# Machine-learning estimates

1. AsAuLa3Sb2Sc (space group #123): ML-DFT (r2SCAN) ω_p 2.4 eV